1. BaSr2TiO5 in Immm: ML-r2SCAN shifted to the HSE06 gap optical absorption edge at 1 μm⁻¹ (direct transitions only) 4.44 eV
2. Fe6Sn2C in P4/mmm: ML-r2SCAN imaginary dielectric function ε$_{2}$ (interband only) at 0.75 eV 47.5